Estimates from a network trained on simulations for materials that may not exist

Q: What does ML-r2SCAN+rVV10 give for SrGa₂Ge₂O₈ in No. 14?
A: The distance to the next valence band is 0.000 eV.

Task: estimate the ML-r2SCAN+rVV10 result for PaAsTe3 in R-3.
Answer: distance to the next valence band 0.065 eV

Task: estimate the ML-r2SCAN result for ZnNbF₆ in No. 31.
Answer: distance to the next valence band 0.004 eV

Task: estimate the ML-r2SCAN result for Li3InSc2O6 in C2/m.
Answer: distance to the next valence band 0.014 eV

Q: What does ML-r2SCAN+rVV10 give for Li₃Te₂H₃₆SeN₁₂ in No. 148?
A: The distance to the next valence band is 0.022 eV.

Task: estimate the ML-r2SCAN+rVV10 result for KBaTaS₄ in No. 11.
Answer: distance to the next valence band 0.023 eV

Task: estimate the ML-r2SCAN+rVV10 result for Sn15PbS7O9 in Pmn21.
Answer: distance to the next valence band 0.018 eV

Task: estimate the ML-r2SCAN result for Li₄CrO₅ in No. 79.
Answer: distance to the next valence band 0.139 eV

Task: estimate the ML-r2SCAN+rVV10 result for GaSF in No. 6.
Answer: distance to the next valence band 0.231 eV

Task: estimate the ML-r2SCAN result for PaMnAt₆ in No. 166.
Answer: distance to the next valence band 0.104 eV

Task: estimate the ML-r2SCAN result for Li6AsI2Br in I4/m.
Answer: distance to the next valence band 0.020 eV

Q: What does ML-r2SCAN give for Rb2HoSi4O10F in I4/m?
A: The distance to the next valence band is 0.003 eV.

Q: What does ML-r2SCAN+rVV10 give for Be₇Zn₄CdSe₁₂ in No. 148?
A: The distance to the next valence band is 0.003 eV.

Q: What does ML-r2SCAN+rVV10 give for BiH₄HfH₂BiS₂ in No. 9?
A: The distance to the next valence band is 0.446 eV.

Q: What does ML-r2SCAN give for Ba7SrTi2H2O20 in Pmm2?
A: The distance to the next valence band is 0.008 eV.

Task: estimate the ML-r2SCAN+rVV10 result for Ta6MnTe2RhBr8Cl7 in P-1.
Answer: distance to the next valence band 0.101 eV